Machine-learning estimates, not calculations

TaNi3(010) (Pmmn)/Fe3Al2Si4(001) (Cmcm) interface
functional: ML-predicted r2SCAN+rVV10
interfacial work of separation: 5 J/m2

In(110) (I4/mmm)/AgGaSe2(101) (I-42d) interface
functional: ML-predicted r2SCAN+rVV10
remark: this method failed a lab check: work of separation
interfacial work of separation: 0.82 J/m2

CaMg2N2(0001) (P-3m1)/SiC(111)B (F-43m) interface
functional: ML-predicted r2SCAN+rVV10
interfacial work of separation: 2.69 J/m2

interface between Os(0001) and TaN-ended ε-Fe2N-type Ta2N(11−21)
functional: ML-predicted r2SCAN+rVV10
remark: this method has passed no lab check, and failed one on pairs that react
interfacial work of separation: 5.16 J/m2

Fm-3m VH2(111) on P63/mmc Sm(0001)
functional: ML-predicted r2SCAN+rVV10
interfacial work of separation: 2.29 J/m2

P42/mnm TaO2(100) on R-3m RbSmS2(10-14)
functional: ML-predicted r2SCAN+rVV10
remark: this method failed a lab check: work of separation
interfacial work of separation: 0.62 J/m2

Zr3Te(100) (I-4)/Ba2NF(10-14) (R-3m) interface
functional: ML-predicted r2SCAN+rVV10
remark: this method failed a lab check: work of separation
interfacial work of separation: 1.59 J/m2

Nb4N5(001) (I4/m)/TbZn(100) (Pm-3m) interface
functional: ML-predicted r2SCAN+rVV10
interfacial work of separation: 3.19 J/m2

I4/mcm Ni2B(211) on Pa-3 MgTe2(100)
functional: ML-predicted r2SCAN+rVV10
remark: this method failed a lab check: work of separation
interfacial work of separation: 1.51 J/m2

interface between Ag(001) and rock salt-type TiC(110)
functional: ML-predicted r2SCAN+rVV10
remark: this method has passed no lab check, and failed one on pairs that react
interfacial work of separation: 2.35 J/m2

Im-3m Mo(110) on Fm-3m MgS(100)
functional: ML-predicted r2SCAN+rVV10
remark: this method failed a lab check: work of separation
interfacial work of separation: 1.53 J/m2

YPt2(110) (Fd-3m)/NbRu(101) (P4/mmm) interface
functional: ML-predicted r2SCAN+rVV10
interfacial work of separation: 3.64 J/m2

Al(001) on SrO-ended SrTiO3(001) (cubic perovskite structure)
functional: ML-predicted r2SCAN+rVV10
remark: this method failed a lab check: a work of adhesion's change between two substrates
interfacial work of separation: 0.91 J/m2

Cu2ZnSiS4(010) (Pmn2_1)/ZnS(10-10) (P6_3mc) [4H polytype] interface
functional: ML-predicted r2SCAN+rVV10
interfacial work of separation: 0.53 J/m2

Nb5B6(010) (Cmmm)/Mo(110) (Im-3m) interface
functional: ML-predicted r2SCAN+rVV10
interfacial work of separation: 4.84 J/m2

Fm-3m Au(100) on F-43m AlSb(111)B
functional: ML-predicted r2SCAN+rVV10
remark: this method failed a lab check: work of separation
interfacial work of separation: 1.87 J/m2

Na(100) (Im-3m)/ZnP2(001) (P4_32_12) interface
functional: ML-predicted r2SCAN+rVV10
remark: this method failed a lab check: work of separation
interfacial work of separation: 0.76 J/m2

Pm-3n Nb3Sn(110) on Cmcm ScGe(001)
functional: ML-predicted r2SCAN+rVV10
interfacial work of separation: 3.36 J/m2

Si2CN4(100) (Aea2)/CsHgF3(100) (Pm-3m) interface
functional: ML-predicted r2SCAN+rVV10
interfacial work of separation: 1.88 J/m2

RuO2(101) (P4_2/mnm)/CoS2(100) (Pa-3) interface
functional: ML-predicted r2SCAN+rVV10
interfacial work of separation: 0.66 J/m2

Pbam Ru5Si3(110) on Pm-3m CoAl(110)
functional: ML-predicted r2SCAN+rVV10
interfacial work of separation: 4.65 J/m2

ScSi(010) (Cmcm)/Tm(0001) (P6_3/mmc) interface
functional: ML-predicted r2SCAN+rVV10
interfacial work of separation: 2.27 J/m2

CuAl2(110) (I4/mcm)/In(110) (I4/mmm) interface
functional: ML-predicted r2SCAN+rVV10
interfacial work of separation: 1.43 J/m2

Cmc21 WP2(021) on Pnma GeSe(100)
functional: ML-predicted r2SCAN+rVV10
remark: this method failed a lab check: work of separation
interfacial work of separation: 0.52 J/m2

P-6m2 MoC(11-20) on P4/nmm SnO(001)
functional: ML-predicted r2SCAN+rVV10
remark: this method failed a lab check: work of separation
interfacial work of separation: 1.39 J/m2

V3Si(110) (Pm-3n)/NiSi2(110) (Fm-3m) interface
functional: ML-predicted r2SCAN+rVV10
interfacial work of separation: 4.43 J/m2

FePt(001) (P4/mmm)/TaB2(10-12) (P6/mmm) interface
functional: ML-predicted r2SCAN+rVV10
interfacial work of separation: 4.39 J/m2

ThN(111) (Fm-3m)/InBi(001) (P4/nmm) interface
functional: ML-predicted r2SCAN+rVV10
interfacial work of separation: 1.79 J/m2

ZrO2(111) (Fm-3m)/CsAgO(110) (I4/m) interface
functional: ML-predicted r2SCAN+rVV10
interfacial work of separation: 0.43 J/m2

ZnV2O6(001) (C2/m)/BAs(110) (F-43m) interface
functional: ML-predicted r2SCAN+rVV10
interfacial work of separation: 1.48 J/m2

PdGa(100) (P2_13)/V2GaC(0001) (P6_3/mmc) interface
functional: ML-predicted r2SCAN+rVV10
interfacial work of separation: 3.85 J/m2

Rh(100) (Fm-3m)/BaTiO3(100) (Amm2) interface
functional: ML-predicted r2SCAN+rVV10
remark: this method failed a lab check: work of separation
interfacial work of separation: 1.89 J/m2